{"formula": "monoclinic lutetium oxyfluoride", "xc": "ML-HSE06", "electronic permittivity": 3.04}
{"formula": "monolayer MoSi2N4 on PdTe2", "xc": "ML-r²SCAN+rVV10", "unrelaxed work of separation [J/m²]": 0.27}
{"formula": "Ag3Sn on an InGaAs2 (110) substrate", "xc": "ML-r²SCAN", "interface energy [J/m²]": 0.59}
{"formula": "K2CaHfSe4", "sg": "P2/m", "xc": "ML-r²SCAN+rVV10", "hole mass [m_e]": 0.69}
{"formula": "Ba2Zn2OS2F2", "sg": "I4/mmm", "xc": "ML-GW (G₀W₀@r²SCAN)", "estimated band gap [eV]": 3.60}
{"formula": "Fm-3m TiN(100) on P4/mmm MnPd(110)", "xc": "ML-r²SCAN+rVV10", "remark": "this method failed a lab check", "work of separation [J/m²]": 1.84}
{"formula": "VB2 on a CdSe (10-10) substrate", "xc": "ML-r²SCAN", "interface energy [J/m²]": 1.52}
{"formula": "Sm2MnInO6 (samarium manganese indium oxide)", "sg": "P2_1/c", "xc": "ML-HSE06", "electronic permittivity": 4.47}
{"formula": "Pb(CrO4)2", "sg": "C2/m", "case": "temp. 300 K", "xc": "ML-r²SCAN+rVV10", "isotopically pure lattice thermal conductivity [W/(m K)]": 1.85}
{"formula": "Sc2Ni2Si (scandium nickel silicide)", "sg": "Immm", "xc": "ML-r²SCAN", "estimated band gap [eV]": 0.00}
{"formula": "Ag0.5K0.5NbO3/K0.5Na0.5Ta0.25Sb0.75O3 heterojunction on PrScO3(001)", "xc": "an ML model of a dielectric-dependent hybrid + spin-orbit coupling", "remark": "this method failed a lab check", "electron barrier from the first layer into the second [eV]": -0.28}
{"formula": "Mg6Se5S", "sg": "C2/m", "case": "Al on Mg's site", "xc": "ML-HSE06", "remark": "further charges may be stable", "transition level above valence band (+1/0) [eV]": 2.66}
{"formula": "CaCuIn6", "sg": "P4/mmm", "xc": "ML-r²SCAN", "energy of formation [eV per atom]": -0.20}
{"formula": "(110)-oriented TaMn3V2Co2Ni4 surface", "sg": "Fm-3m", "xc": "ML-r²SCAN", "work function [eV]": 4.52}
{"formula": "non-crystalline Ge0.56Sb0.05Se0.34S0.05", "xc": "ML-r²SCAN+rVV10", "remark": "a learned potential made the glass", "formation energy [eV/atom]": -0.04}
{"formula": "Na8Li16Cu3Ni6 intermetallic", "sg": "Pmmn", "xc": "ML-r²SCAN", "resistivity at 300 K [μΩ cm]": 18.1}
{"formula": "non-crystalline Ge0.49Se0.22S0.29", "xc": "ML-HSE06", "remark": "a learned potential made the glass", "estimated gap without tail states [eV]": 2.00}
{"formula": "LaMnSbO6", "sg": "P-31c", "xc": "ML-r²SCAN+U and PBEsol+U", "electronic permittivity": 4.97}
{"formula": "YCu3S3 (yttrium copper sulfide)", "sg": "P1", "xc": "ML-r²SCAN", "shear modulus [GPa]": 33.2}
{"formula": "Sr2LaGa12Co3 intermetallic", "sg": "Amm2", "xc": "ML-r²SCAN", "bulk modulus [GPa]": 75}
{"formula": "RhPtPdSn", "sg": "P4mm", "xc": "ML-HSE06", "estimated band gap [eV]": 0.00}
{"formula": "CaNiPd2O6 (calcium nickel palladium oxide)", "sg": "Cmmm", "case": "(130) face", "xc": "ML-RPBE", "adsorption energy of OOH by RPBE [eV]": 3.46}
{"formula": "V2Ni21Y6 intermetallic", "sg": "Fm-3m", "xc": "ML-r²SCAN", "energy of formation [eV per atom]": -0.28}
{"formula": "Sr3In2As4 (strontium indium arsenide)", "sg": "Pnnm", "xc": "ML-TASK", "estimated band gap [eV]": 1.21}